Output of a DFT surrogate for known or invented materials

* RbHfAsSe (R3m): ML-r2SCAN shear modulus 32 GPa
* HfH₂TeO₆ (P1): ML-r2SCAN shear modulus 42 GPa
* Ca₄Ta₂O₉ (P2₁/c): ML-r2SCAN shear modulus 76 GPa
* Mo₄PIr (P4/mmm): ML-r2SCAN shear modulus 115 GPa
* Ag2Cr3HfSe8 (R-3m): ML-r2SCAN shear modulus 18 GPa
* LaIrSn₂ (Cmcm): ML-r2SCAN shear modulus 36 GPa
* Ca₂Sc₃As₃ (P6₃/mcm): ML-r2SCAN shear modulus 45 GPa
* YAl₁₂Zn₂Co₃Rh₃ (I-4m2): ML-r2SCAN shear modulus 84 GPa
* CaCu2Pd (P63/mmc): ML-r2SCAN shear modulus 32 GPa
* AuInSnS₄ (R-3m): ML-r2SCAN shear modulus 21 GPa
* LaNdSi₃RhAu₆ (I-4): ML-r2SCAN shear modulus 32 GPa
* CsSr2BiO5 (P-1): ML-r2SCAN shear modulus 30 GPa
* LaMgNb₂B₂C₄ (P-62m): ML-PBEsol shear modulus 121 GPa
* CsN₃ (cesium azide) (I4/mcm): ML-r2SCAN shear modulus 7 GPa
* ScTiAs (I4/mmm): ML-r2SCAN shear modulus 68 GPa
* Ni₇Ti₈SbF₄₈ (P-1): ML-r2SCAN+U shear modulus 29 GPa
* ScCo₂BeB₂ (P6/mmm): ML-r2SCAN shear modulus 127 GPa
* Y₂WCoSi₂C (Cm): ML-r2SCAN shear modulus 81 GPa
* La₃ScP₄ (Cmmm): ML-r2SCAN shear modulus 49 GPa
* ordered MnCd₀.₅Hg₀.₅SnPt₂ (Immm): ML-r2SCAN shear modulus 33 GPa
* La3Cu4Zn7 (C2/m): ML-r2SCAN shear modulus 22 GPa
* BaGd6Sn2Te7 (Amm2): ML-r2SCAN+rVV10 shear modulus 29 GPa
* SrY₅Ni₂C₆ (P4mm): ML-PBEsol shear modulus 47 GPa
* MnScTiO₅ (Pm): ML-r2SCAN+U shear modulus 67 GPa